Surrogate-model predictions

rutile SnO2 (P42/mnm), Si on Sn's site next to a vacancy of Sn by estimated HSE -> binding energy (positive if they attract) (Si_Sn(0) + v_Sn(0) → Si_Sn–v_Sn(0)) 1.09 eV